Estimated by a model fitted to DFT

Crystal; Method; Remark; W_sep [J/m²]
Hf(0001) coating on LaInO3(010) (orthorhombic perovskite type); surrogate r2SCAN+rVV10; this method failed a lab check: a work of adhesion's change between two substrates; 4.41
P4/mmm CoPt(001) on Pnma GdScO3(001); surrogate r2SCAN+rVV10; this method failed a lab check: work of separation; 2.42
Pmmn Cu3Al(001) on P6/mmm TiB2(10-11); surrogate r2SCAN+rVV10; -; 3.28
orthorhombic TiGe2(010) grown on monoclinic Ga4GeO8(20-1); surrogate r2SCAN+rVV10; this method failed a lab check: work of separation; 0.74
cubic Al(111) grown on tetragonal CuBSe2(110); surrogate r2SCAN+rVV10; this method failed a lab check: work of separation; 0.69
tetragonal Ni3P(110) grown on cubic Mg2Si(110); surrogate r2SCAN+rVV10; this method failed a lab check: work of separation; 2.1
tetragonal CuAu(001) grown on cubic PdAs2(111); surrogate r2SCAN+rVV10; -; 2.66
W(100) [Im-3m] grown on tetragonal Sn(110); surrogate r2SCAN+rVV10; -; 3.53
cubic YbHg(111) grown on cubic Pd(100); surrogate r2SCAN+rVV10; -; 3.38
Im-3m Ta(110) on Cmcm HfGe2(021); surrogate r2SCAN+rVV10; -; 3.64
tetragonal W5Si3(101) grown on hexagonal ZrB2(0001); surrogate r2SCAN+rVV10; -; 4.74
Fd-3m YPt2(110) on Pm-3m NbRh3(110); surrogate r2SCAN+rVV10; -; 4.61
Im-3m Na(110) on P63/mmc Pt2Si3(0001); surrogate r2SCAN+rVV10; -; 1.64
orthorhombic TlI(010) grown on tetragonal PbTiO3(100); surrogate r2SCAN+rVV10; -; 0.47
Pm-3m Ti3AlN(100) on Fm-3m SrO(100); surrogate r2SCAN+rVV10; this method failed a lab check: work of separation; 1.05
Al(001) coating on HfO2(101) (tetragonal zirconia structure); surrogate r2SCAN+rVV10; this method failed a lab check: a work of adhesion's change between two substrates; 0.84
hexagonal Ta2AlC(0001) grown on tetragonal MoSi2(110); surrogate r2SCAN+rVV10; -; 5.04
hexagonal Ti3SiC2(0001) grown on tetragonal SrTiN2(001); surrogate r2SCAN+rVV10; this method failed a lab check: work of separation; 1
trigonal CuScS2(11-20) grown on cubic Na3OCl(100); surrogate r2SCAN+rVV10; -; 1.83
orthorhombic TiGe2(111) grown on cubic TaN(100); surrogate r2SCAN+rVV10; -; 1.89
hexagonal NbN(10-12) grown on cubic GeTe(110); surrogate r2SCAN+rVV10; this method failed a lab check: work of separation; 2.43
orthorhombic NiSi(111) grown on orthorhombic CaAg(010); surrogate r2SCAN+rVV10; -; 2.24
hexagonal NiAs(10-10) grown on trigonal SiO2(10-10); surrogate r2SCAN+rVV10; this method failed a lab check: work of separation; 1.51
monoclinic Ba3P14(010) grown on cubic CaTe(100); surrogate r2SCAN+rVV10; -; 0.29
tetragonal RuO2(100) grown on cubic ZrO2(111); surrogate r2SCAN+rVV10; this method failed a lab check: work of separation; 2.07
hexagonal Ho(0001) grown on monoclinic BeP2(11-1); surrogate r2SCAN+rVV10; this method failed a lab check: work of separation; 2.54
Ir(111) coating on W-terminated W2B(001) (CuAl2 type); surrogate r2SCAN+rVV10; this method has passed no lab check, and failed one on pairs that react; 6.28
tetragonal MoO2(101) grown on orthorhombic Ga(001); surrogate r2SCAN+rVV10; -; 1.33
cubic ThN(100) grown on orthorhombic ZnSiN2(010); surrogate r2SCAN+rVV10; this method failed a lab check: work of separation; 2.89
trigonal IrGe4(0001) grown on rhombohedral PtCoO2(01-12); surrogate r2SCAN+rVV10; -; 1.85
cubic SrF2(111) grown on cubic BAs(111)B; surrogate r2SCAN+rVV10; -; 0.33
Pnma GdGaO3(100) on P21/c As2Se3(010); surrogate r2SCAN+rVV10; -; 0.36